Surrogate-model predictions

formula	theory	remark	ideal work of separation [J/m2]
Fd-3m La2Hf2O7(110) on Imma Zn2SnO4(100) [spinel (110)]	ML-estimated r2SCAN+rVV10	-	1.09
RbNdSe2(0001) covered by tantalum(V) nitride (001)	ML-estimated r2SCAN+rVV10	-	0.54
Ti3InN(100) covered by zirconium(10-11)	ML-estimated r2SCAN+rVV10	-	3.74
Cs2HgO2(101) covered by ruthenium(10-10)	ML-estimated r2SCAN+rVV10	this method failed a lab check: work of separation	1.5
Cu2ZnGeTe4(001) covered by nickel antimonide (10-11)	ML-estimated r2SCAN+rVV10	this method failed a lab check: work of separation	1.66
CaZn2As2(10-11) covered by orthorhombic cesium lead bromide (010)	ML-estimated r2SCAN+rVV10	-	0.52
K2Pt(110) covered by dicopper tin trisulfide (010)	ML-estimated r2SCAN+rVV10	-	1.23
Be(0001) on YB6(111) (calcium hexaboride structure)	ML-estimated r2SCAN+rVV10	this method has passed no lab check, and failed one on pairs that react	2.44
sodium yttrium sulfide (10-14) covered by tin(110)	ML-estimated r2SCAN+rVV10	this method failed a lab check: work of separation	0.48
aluminum(001)/molybdenum monocarbide (10−10) interface	ML-estimated r2SCAN+rVV10	this method has passed no lab check, and failed one on pairs that react	3.63
P42/mnm IrO2(101) on P63/mmc Ti2AlN(0001)	ML-estimated r2SCAN+rVV10	-	6.33
calcium iodide (0001) covered by cubic zinc sulfide (100)	ML-estimated r2SCAN+rVV10	-	0.22
Pm-3m AuZn(111) on Im-3m Li(111)	ML-estimated r2SCAN+rVV10	-	2.72
thallium bismuth sulfide (10-14) covered by magnesium oxide (100)	ML-estimated r2SCAN+rVV10	-	0.47
Pca21 CoAsS(010) on I4/mmm Rb2HgO2(101)	ML-estimated r2SCAN+rVV10	-	0.25
aluminum fluoride (01-12) covered by HfSiS(001)	ML-estimated r2SCAN+rVV10	this method failed a lab check: work of separation	0.54
P63/mmc Tc(10-10) on R-3 ZnSnF6(11-20)	ML-estimated r2SCAN+rVV10	this method failed a lab check: work of separation	1.14
silver selenate (001) covered by zirconium ditelluride (0001)	ML-estimated r2SCAN+rVV10	this method failed a lab check: work of separation	0.36
P63/mcm Zr5Ge3(10-10) on I4/mcm Cr5B3(101)	ML-estimated r2SCAN+rVV10	-	4.36
ZrIr3(100) covered by ThRh3(100)	ML-estimated r2SCAN+rVV10	-	6.33
potassium magnesium hydride (110) covered by strontium stannate (001)	ML-estimated r2SCAN+rVV10	-	2.31
Ti2GaN(10-10) covered by palladium(100)	ML-estimated r2SCAN+rVV10	-	3.04
P4132 Nb3Al2C(100) on Fm-3m HfC(100)	ML-estimated r2SCAN+rVV10	-	3.31
Imma BaAg2(011) on Pnma BaCu2S2(001)	ML-estimated r2SCAN+rVV10	this method failed a lab check: work of separation	1.51